| compound | theory | remark | formation energy per atom [eV atom⁻¹] |
|---|---|---|---|
| amorphous germanium-silicon-sulfur (42 at.% Ge, 10 at.% Si and 48 at.% S) | ML-r2SCAN+D3 | a learned potential made the glass | -0.24 |